Sr4LaZn (P4/mmm) by ML-DFT (r2SCAN) => elastic constant (C12) 7 GPa
ordered GaTe0.5S0.5 (Pnnm), at a temperature of 300 K by ML-r²SCAN+rVV10 => lattice thermal conductivity (c) 7 W/(m K)
NZr2Mn2Pd2As4 (Pm) by ML-DFT (r2SCAN) => resistivity times mean free path along worst axis 95 ×10⁻¹⁶ Ω m²
In2Ga2Te2AsP4 (P1) by ML-r²SCAN+rVV10 and r²SCAN => largest shear thickness coupling k2 1 %
ScHf2Ni3 (P4/mmm) by ML-DFT (r2SCAN) => lowest plasmon 14 eV
HoZnAl (P-62m) by ML-DFT (r2SCAN) => bulk over shear modulus 1.4
Cu3TaTe4 (P-43m), Zn atom occupying a Cu lattice site, at the chemical potential limit most favorable to the defect by ML-r²SCAN+rVV10 with HSE06 band edges (remark: further charges may be stable) => formation energy with Fermi level at valence band top (charge +2) 0.6 eV
CaPtAu2Ga4 (R-3m) by ML-DFT (r2SCAN) => width of hyperbolic range 0.08 eV